Estimates for ideal, clean interfaces

surrogate r2SCAN+rVV10 predicts that P-62m CaAgAs(10-10) on Fm-3m SrSe(100) has a separation work of 0.78 J m-2.
surrogate r2SCAN+rVV10 gives P6/mmm YSi2(10-10) on P42/mnm TiO2(100) (remark: this method failed a lab check: work of separation) a separation work of 0.7 J m-2.
surrogate r2SCAN+rVV10 gives DyNiSb (100) covered by TaC (100) (remark: this method failed a lab check: work of separation) a separation work of 2.02 J m-2.
surrogate r2SCAN+rVV10 predicts that Cd (10-10) covered by Ti2AlC (0001) has a separation work of 3.27 J m-2.
surrogate r2SCAN+rVV10 gives Gd2BiO2 (001) covered by HfN (100) a separation work of 1.94 J m-2.
surrogate r2SCAN+rVV10 predicts that Pd(111) on Hf-ended SrHfO3(010) (orthorhombic perovskite structure) (remark: this method failed a lab check: a work of adhesion's change between two substrates) has an ideal work of separation (W_sep) of 1.47 J m-2.
surrogate r2SCAN+rVV10 gives TiS3 (10-1) covered by ZrC (100) (remark: this method failed a lab check: work of separation) a separation work of 1.17 J m-2.
surrogate r2SCAN+rVV10 gives LaCuOS (001) covered by HfPdSn (100) a separation work of 2.04 J m-2.
surrogate r2SCAN+rVV10 predicts that Si (100) covered by CuInS2 (110) has a separation work of 1.68 J m-2.
surrogate r2SCAN+rVV10 predicts that Fm-3m YSe(100) on I4/mmm Ba2PbO4(110) (remark: this method failed a lab check: work of separation) has a separation work of 2.34 J m-2.
surrogate r2SCAN+rVV10 predicts that Tc (0001) covered by PdGe (101) has a separation work of 3.52 J m-2.
surrogate r2SCAN+rVV10 predicts that Pm-3m ThTe(110) on P212121 Ag2GeO3(001) (remark: this method failed a lab check: work of separation) has a separation work of 2.5 J m-2.
surrogate r2SCAN+rVV10 gives BaZrO3 (110) covered by Rh2S3 (100) a separation work of 1.12 J m-2.
surrogate r2SCAN+rVV10 predicts that Nb (100) covered by YAg (111) has a separation work of 2.7 J m-2.
surrogate r2SCAN+rVV10 predicts that cubic C (111) covered by PbSe (100) has a separation work of 2.34 J m-2.
surrogate r2SCAN+rVV10 predicts that MgSiN2 (100) covered by Nb2C (100) (remark: this method failed a lab check: work of separation) has a separation work of 3.2 J m-2.
surrogate r2SCAN+rVV10 gives CdTe (100) covered by SrMg2Sb2 (10-11) a separation work of 0.56 J m-2.
surrogate r2SCAN+rVV10 gives PtTe2 (0001) covered by Pt (110) a separation work of 2.12 J m-2.
surrogate r2SCAN+rVV10 gives PrOBr (001) covered by FePd (101) (remark: this method failed a lab check: work of separation) a separation work of 0.48 J m-2.
surrogate r2SCAN+rVV10 predicts that CrSb (0001) covered by HfSi2 (021) has a separation work of 2.73 J m-2.
surrogate r2SCAN+rVV10 predicts that Sr3Ti2O7 (001) covered by CaHBr (001) has a separation work of 0.38 J m-2.
surrogate r2SCAN+rVV10 gives P63/mmc PtSb(10-10) on I-42d CuGaSe2(101) (remark: this method failed a lab check: work of separation) a separation work of 0.63 J m-2.
surrogate r2SCAN+rVV10 predicts that MgAu (110) covered by FePt (001) has a separation work of 3.43 J m-2.
surrogate r2SCAN+rVV10 predicts that PtGe (001) covered by MoB2 (01-12) has a separation work of 2.64 J m-2.
surrogate r2SCAN+rVV10 gives Pm-3m LiTl(110) on P42/mbc SeO2(100) (remark: this method failed a lab check: work of separation) a separation work of 1.07 J m-2.
surrogate r2SCAN+rVV10 predicts that SiC (110) [F-43m] covered by SiS2 (110) has a separation work of 0.49 J m-2.
surrogate r2SCAN+rVV10 predicts that Hf3Si2 (100) covered by ZrN (100) has a separation work of 2.68 J m-2.
surrogate r2SCAN+rVV10 gives F-43m CuI(110) on P21/m PbTi3O7(100) a separation work of 0.33 J m-2.
surrogate r2SCAN+rVV10 gives CuAlTe2 (001) covered by LiI (100) a separation work of 0.19 J m-2.
surrogate r2SCAN+rVV10 gives BaSnO3 (100) covered by cubic GeTe (110) a separation work of 0.86 J m-2.
surrogate r2SCAN+rVV10 predicts that PdAs2 (110) covered by Fe (110) has a separation work of 2.82 J m-2.
surrogate r2SCAN+rVV10 gives perovskite CaSnO3 (001) covered by Cs2PtC2 (10-10) a separation work of 0.56 J m-2.